# Estimates from a network trained on simulations (not calculations)

- In0.6Sc0.4O1.5 gate dielectric on single-layer WSe2: ML-r2SCAN with hybrid band edges (remark: a learned potential made the glass; this method failed a lab check) electron barrier -0.31 eV
- Be2SiON2 in P21: ML-r2SCAN shear modulus 176 GPa
- amorphous C52Zn27Ni21 at 3.153 g/cm³: ML-r2SCAN+rVV10 (remark: a learned potential made the glass) formation energy 0.42 eV/atom
- ZrCuSiAs(103) surface in P4/nmm: ML-r2SCAN+rVV10 surface energy 1.74 J/m2